{"compound": "triclinic Cs2SrCeS4", "space_group": "#1", "method": "ML-r2SCAN+rVV10", "hole mass [m_e]": 2.35}